Properties predicted by machine learning for real and hypothetical materials

interface between La3Se4 and ZnO (000-1); ML-r²SCAN with HSE06 band edges (remark: this method failed a lab check); electron injection barrier: 0.13 eV
interface between Y3Au2 and c-BN (001); ML-r²SCAN with HSE06 band edges (remark: this method failed a lab check); electron injection barrier: 3.36 eV
ScAg4 on Si(001), with segregated Sb; ML-r²SCAN with HSE06 band edges (remark: this method failed a lab check); electron injection barrier: 0.14 eV
interface between NbAu2 and 3C-SiC (110); ML-r²SCAN with HSE06 band edges (remark: this method failed a lab check); electron injection barrier: 0.48 eV
Pd2As on GaAs(001); ML-r²SCAN with HSE06 band edges (remark: this method failed a lab check); electron injection barrier: 0.80 eV
interface between Re2P and 6H-SiC (0001); ML-r²SCAN with HSE06 band edges (remark: this method failed a lab check); electron injection barrier: 1.01 eV
TaNi2 on InAlAs2(110); ML-r²SCAN with HSE06 band edges (remark: this method failed a lab check); electron injection barrier: 0.47 eV
interface between ScGa and ZnTe (110); ML-r²SCAN with HSE06 band edges (remark: this method failed a lab check); electron injection barrier: 0.81 eV
interface between ErGa3 and AlGaN2 (10-10); ML-r²SCAN with HSE06 band edges (remark: this method failed a lab check; 4f levels left out); electron injection barrier: 1.64 eV
interface between RhGe and 3C-SiC (001); ML-r²SCAN with HSE06 band edges (remark: this method failed a lab check); electron injection barrier: 0.70 eV
interface between V2AlC and Si (001); ML-r²SCAN with HSE06 band edges (remark: this method failed a lab check); electron injection barrier: 0.41 eV
interface between TaAl3 and AlGaN2 (10-10); ML-r²SCAN with HSE06 band edges (remark: this method failed a lab check); electron injection barrier: 1.56 eV